Surrogate-model predictions

Compound; Case; Theory; Remark; E(+2/+1) - E_VBM [eV]
monoclinic hafnium dioxide; H–C complex (Hᵢ–C(Hf)); surrogate HSE; shallow levels aren't counted; 0.41